Calculated results with some random noise added

Task: estimate the approximate hybrid DFT (HSE06) result for the Cu-N pair (Cu$_\text{i}$–N$_\text{O}$) in monoclinic hafnium oxide (#14) (remark: the host may rearrange around N_O–Cu_i(+6); N_O–Cu_i(+6) may not be converged; N_O–Cu_i(+5) may not be converged).
Answer: (6+/5+) CTL above the VBM 1.11 eV